InGaP (In content 50%)/Hg$_{0.3125}$Zn$_{0.6875}$S$_{0.6875}$Se$_{0.3125}$ heterostructure, (001) orientation, at the in-plane lattice constant of GaAs
functional: ML-HSE06+SOC
remark: this method failed a lab check
hole barrier from the first layer into the second: 0.4 eV

GaAsP (P content 68.75%)/Al$_{0.375}$Ga$_{0.625}$As$_{0.0625}$P$_{0.9375}$ heterostructure, (001) orientation, at the in-plane lattice constant of GaP
functional: ML-HSE06+SOC
remark: this method failed a lab check
hole barrier from the first layer into the second: 0.4 eV

Zn0.5625Cd0.4375S0.75Te0.25/Hg0.3125Mg0.6875S on GaAs(001)
functional: ML-HSE06+SOC
remark: this method failed a lab check
hole barrier from the first layer into the second: 1.1 eV

GaAsSb (Sb content 31.25%)/InGaAs (In content 50%) heterostructure, (001) orientation, at the in-plane lattice constant of InP
functional: ML-HSE06+SOC
remark: this method failed a lab check
hole barrier from the first layer into the second: 0.3 eV